BaAl2Te4(100) (P4/nbm) deposited on NaHoS2(0001) (R-3m) by ML-r2SCAN+rVV10 with HSE06 band edges (remark: 4f levels left out) -> hole barrier from BaAl2Te4 into NaHoS2 -1.11 eV
ZrS2(0001) (P-3m1) deposited on KLuS2(10-14) (R-3m) by ML-r2SCAN+rVV10 with HSE06 band edges -> hole barrier from ZrS2 into KLuS2 -1.02 eV